Estimated by a model fitted to DFT

| crystal | method | remark | result |
|---|---|---|---|
| ZrGe<sub>2</sub> (001)/monoclinic Al<sub>2</sub>O<sub>3</sub> (100) | ML-estimated r²SCAN+rVV10 | this method failed a lab check: work of separation | work of interfacial separation 0.5 J/m² |
| TiSi (110)/TiB<sub>2</sub> (10-12) | ML-estimated r²SCAN+rVV10 | - | work of interfacial separation 3.2 J/m² |
| C2/m Hf2Te(100) on Cmcm Pd3Te2(021) | ML-estimated r²SCAN+rVV10 | - | work of interfacial separation 2 J/m² |
| NbB<sub>2</sub> (10-11)/ZnSnP<sub>2</sub> (100) | ML-estimated r²SCAN+rVV10 | this method failed a lab check: work of separation | work of interfacial separation 1.3 J/m² |
| OsSb<sub>2</sub> (110)/Ca<sub>3</sub>PN (100) | ML-estimated r²SCAN+rVV10 | - | work of interfacial separation 1.5 J/m² |
| Hf<sub>2</sub>Ge (101)/Nb<sub>4</sub>N<sub>5</sub> (100) | ML-estimated r²SCAN+rVV10 | - | work of interfacial separation 3.2 J/m² |
| P42/mnm ZnSb2O6(100) on Pm-3m Ca3SnO(110) | ML-estimated r²SCAN+rVV10 | - | work of interfacial separation 2.3 J/m² |
| ZrRh<sub>3</sub> (100)/NiSb (10-11) | ML-estimated r²SCAN+rVV10 | - | work of interfacial separation 3.8 J/m² |
| Pm-3m NbIr3(110) on Pnma SrHfO3(010) | ML-estimated r²SCAN+rVV10 | this method failed a lab check: work of separation | work of interfacial separation 2.4 J/m² |
| Pm-3m YB6(111) on Pnma SrIn2O4(100) | ML-estimated r²SCAN+rVV10 | this method failed a lab check: work of separation | work of interfacial separation 2 J/m² |
| Pnma Ni3B(010) on Pm-3m SrMg(111) | ML-estimated r²SCAN+rVV10 | - | work of interfacial separation 3.1 J/m² |
| TiB (001)/YCuO<sub>2</sub> (11-22) | ML-estimated r²SCAN+rVV10 | this method failed a lab check: work of separation | work of interfacial separation 3 J/m² |
| P21/m ZrSe3(101) on P-43m Cu3VSe4(100) | ML-estimated r²SCAN+rVV10 | - | work of interfacial separation 0.6 J/m² |
| Cu<sub>3</sub>Sn (100)/Tm (0001) | ML-estimated r²SCAN+rVV10 | - | work of interfacial separation 3 J/m² |
| Bi (01-12)/Li<sub>2</sub>Te (110) | ML-estimated r²SCAN+rVV10 | this method failed a lab check: work of separation | work of interfacial separation 0.3 J/m² |
| HgIn (01-12)/YH<sub>2</sub> (111) | ML-estimated r²SCAN+rVV10 | - | work of interfacial separation 1.3 J/m² |
| Fm-3m Pt(111) on Im-3m Na(111) | ML-estimated r²SCAN+rVV10 | - | work of interfacial separation 2.2 J/m² |
| LaZn (110)/Fe<sub>3</sub>C (010) | ML-estimated r²SCAN+rVV10 | - | work of interfacial separation 2.8 J/m² |
| Im-3m Fe(110) on R-3m LiPb(11-20) | ML-estimated r²SCAN+rVV10 | - | work of interfacial separation 2.1 J/m² |
| Co<sub>2</sub>FeAl (110)/CdSnP<sub>2</sub> (110) | ML-estimated r²SCAN+rVV10 | this method failed a lab check: work of separation | work of interfacial separation 2.5 J/m² |
| Cr<sub>5</sub>B<sub>3</sub> (001)/bcc W (110) | ML-estimated r²SCAN+rVV10 | - | work of interfacial separation 6.6 J/m² |
| Pm-3m NiAl(110) on P-4m2 InGaP2(100) [zincblende (110)] | ML-estimated r²SCAN+rVV10 | this method failed a lab check: work of separation | work of interfacial separation 1.6 J/m² |
| InTe (100)/AlO<sub>2</sub>H (100) | ML-estimated r²SCAN+rVV10 | this method failed a lab check: work of separation | work of interfacial separation 0.4 J/m² |
| W<sub>2</sub>C (010)/MgH<sub>2</sub> (110) | ML-estimated r²SCAN+rVV10 | this method failed a lab check: work of separation | work of interfacial separation 2.6 J/m² |
| Pm-3m FeNi3(111) on I4/mmm Pa(110) | ML-estimated r²SCAN+rVV10 | - | work of interfacial separation 5 J/m² |
| CoB (001)/InF<sub>3</sub> (0001) | ML-estimated r²SCAN+rVV10 | this method failed a lab check: work of separation | work of interfacial separation 1.3 J/m² |
| Nb (110)/LaInO<sub>3</sub> (010) stack | ML-estimated r²SCAN+rVV10 | this method failed a lab check: a work of adhesion's change between two substrates | work of separation (WoS) 3.4 J/m² |
| cubic ZnS (100)/cubic PbTiO<sub>3</sub> (100) | ML-estimated r²SCAN+rVV10 | - | work of interfacial separation 1.3 J/m² |
| Pt<sub>2</sub>Si (100)/NaYS<sub>2</sub> (10-14) | ML-estimated r²SCAN+rVV10 | this method failed a lab check: work of separation | work of interfacial separation 1 J/m² |
| ZrRu (110)/In<sub>2</sub>Ge<sub>2</sub>O<sub>7</sub> (110) | ML-estimated r²SCAN+rVV10 | this method failed a lab check: work of separation | work of interfacial separation 2.9 J/m² |
| YbIn (110)/ZnSiN<sub>2</sub> (010) | ML-estimated r²SCAN+rVV10 | this method failed a lab check: work of separation | work of interfacial separation 1.8 J/m² |
| Fe (100)/CdGeAs<sub>2</sub> (110) | ML-estimated r²SCAN+rVV10 | this method failed a lab check: work of separation | work of interfacial separation 2.6 J/m² |